# Surrogate-model predictions for materials that may not exist

- crystalline TiW in contact with a-Al₂O₃: ML-r2SCAN (remark: a learned potential made the glass) unrelaxed work of separation 3.61 J/m²
- Mg2HgTe3 [Cc], Hg on Te's site: ML-r2SCAN+rVV10 with HSE06 band edges (remark: further charges may be stable) transition level above valence band (+1/0) 1.12 eV
- hexagonal TaB₂(101̄1)/tetragonal Ba₂Nb₅O₉(001) interface: ML-r2SCAN+rVV10 (remark: this method failed a lab check) work of separation 1.37 J/m²
- CuY₂ErO₆ [P1̄, No. 2]: ML-r2SCAN mean lattice thermal conductivity with one isotope of each element at 300 K by the Boltzmann equation in r2SCAN 6.5 W/(m K)
- W₂BaTeO₉ [P2₁, No. 4], (001) surface, from the bulk band edges: ML-r2SCAN ionization potential 7.33 eV
- Cu₂Co₄CaP₄ [Pmmm, No. 47]: ML-r2SCAN bulk modulus 160 GPa
- Re₄W₃Zr₅Si₆ [Amm2, No. 38], (001) surface: ML-r2SCAN surface energy 2.56 J/m²
- H in Pt at 700 K: ML-r2SCAN free energy of segregation to grain boundaries -0.13 eV
- In0.25Al0.75As/Al0.625Ga0.375As0.25P0.75 on Al0.125Ga0.875P(001): ML-HSE06 + spin-orbit coupling (remark: this method failed a lab check) hole barrier from the first layer into the second 0.54 eV
- Al₁₀Ru₂Sc [Cmcm, No. 63], (130) surface: ML-r2SCAN work function 4.23 eV
- HfNiPr₂O₆ [P2₁/c, No. 14]: ML-r2SCAN+U and HSE06 electronic permittivity 4.36
- interface between K(110) and Nb₂O₅(111): ML-r2SCAN+rVV10 with HSE06 band edges electron barrier 0.23 eV
- MoSi₂/AlSb(001) metal-semiconductor junction: ML-r2SCAN interface energy 1.95 J/m²
- tetragonal MgF₂(101)/cubic BaSnO₃(100) junction: ML-r2SCAN+rVV10 with HSE06 band edges valence offset (film less substrate) -2.80 eV
- tetragonal ZrO₂(001) covered by hexagonal VP(101̄0): ML-r2SCAN+rVV10 with HSE06 band edges (remark: this method failed a lab check) electron barrier 1.18 eV
- Zn₆RuLa₁₂ [R3̄, No. 148], (0001) surface: ML-r2SCAN adsorption energy of H2O by r2SCAN -0.82 eV
- ordered Hg₀.₅Mg₁.₅AsBr [P1̄, No. 2]: ML-HSE06 estimated band gap 2.20 eV
- CoAg₂SiS₃Se [P1, No. 1], (001) surface: ML-r2SCAN surface energy 0.34 J/m²
- sillenite Bi₁₂SiO₂₀(110)/cubic Ga(111) interface: ML-r2SCAN+rVV10 (remark: this method failed a lab check) work of separation 0.95 J/m²
- ZrO₃ [P6₃, No. 173]: ML-r2SCAN bulk modulus 132 GPa
- TlNa₂As₁₅ [Pmc2₁, No. 26]: ML-r2SCAN electronic permittivity by r2SCAN 9.8
- junction between β-(AlₓGa₁₋ₓ)₂O₃ (x = 0.25) and β-(AlₓGa₁₋ₓ)₂O₃ (x = 0.625) on β-Bi₀.₂₅Sc₁.₇₅O₃(010): an ML model of a dielectric-dependent hybrid + spin-orbit coupling (remark: this method failed a lab check) hole barrier from the first layer into the second 0.18 eV
- Ga₂MgTe₂Se₂ [Cccm, No. 66], (010) surface: an ML model of the study of adsorption in HSE06 (starting from r2SCAN+rVV10's structures) adsorption energy of O by HSE06 1.44 eV
- InPd₂La [P6₃/mmc, No. 194], (303̄1) surface: ML-PBEsol work function 3.49 eV
- Zr₁₀GeSb₆ [P3̄1m, No. 162], (112̄1) surface: ML-r2SCAN surface energy 1.33 J/m²
- crystalline Ag3AlN4 on amorphous HfSiO4: ML-r2SCAN (remark: a learned potential made the glass; this method failed a lab check) effective work function 4.32 eV
- glassy HfTiMgOx (Hf:Ti:Mg = 69:22:9): ML-r2SCAN+rVV10 (remark: a learned potential made the glass) formation energy -3.60 eV/atom
- W₃Ag₂CaLi₂O₁₂ [P2₁2₁2₁, No. 19]: ML-r2SCAN shear modulus 27.3 GPa
- NbC(100)–1L Bi₂Te₃ interface: ML-r2SCAN+rVV10 unrelaxed work of separation 0.61 J/m²
- In₃ScS₆ [P2₁/m, No. 11]: ML-r2SCAN hole mass 1.42 m_e
- RaSi₂P₂ [P4₂mc, No. 105], (100) surface, from the bulk band edges: ML-r2SCAN ionization potential 4.08 eV
- 4H SiC(101̄0)/tetragonal KInTe₂(211) junction: ML-r2SCAN+rVV10 with HSE06 band edges valence offset (film less substrate) -0.58 eV